These calculated values have been blurred a little, so none is exact

monoclinic HfO2 (P21/c), Zr_Hf substitutional defect and substitutional Y on the Hf site side by side | approximate HSE06 | complex binding energy for total charge -1: 0.19 eV
diamond cubic Si (Fd-3m), Se-on-Si substitution in the first coordination shell of an extra N atom between lattice sites | approximate HSE06 | binding energy with pair and constituents neutral: 1.43 eV
monoclinic ZrO2, Cl atom occupying an O site paired with Ta in place of one Zr atom | approximate HSE06 | position of the +4/+2 level above the VBM: 0.48 eV
HfZrO4 (Pc), Sc on the Hf sublattice directly beside Ta occupying one Hf site, an ordered alloy | approximate HSE06 | binding energy (positive if they attract) (between neutral defects): 3.8 eV
theta-Al2O3, complex of Mg substituting for Al and N substituting for O | approximate HSE06 | ε(0/-1) − E_V: 1.4 eV